Estimated by a model fitted to DFT

Q: What does ML-HSE06 give for C on O's site next to interstitial vanadium (V, which isn't a vacancy) in theta-Al2O3 (space group C2/m)?
A: The binding energy (positive if they attract) (between neutral defects) is 3.95 eV.

Q: What does ML-estimated HSE06 give for Sb on Si's site next to a vacancy of Si in 4H-SiC (space group P63mc)?
A: The complex binding energy for total charge +1 is 0.22 eV.

Task: estimate the ML-predicted HSE06 result for Ge on the Ga sublattice as a nearest neighbour of the Na_Ga substitutional defect in β-Ga2O3.
Answer: Fermi-level-dependent binding energy at mid-gap 0.97 eV

Q: What does ML-predicted HSE06 give for a complex of a Ba_Hf substitution and a Cr atom at an interstitial site in monoclinic HfO2?
A: The binding energy (positive if they attract) (Ba_Hf(-2) + Cr_i(+3) → Ba_Hf–Cr_i(+1)) is 2.03 eV.

Task: estimate the surrogate HSE06 result for the first-neighbour pair formed by substitutional As on the N site and the F interstitial in wurtzite GaN.
Answer: binding energy (positive if they attract) (As_N(0) + F_i(-1) → As_N–F_i(-1)) 0.16 eV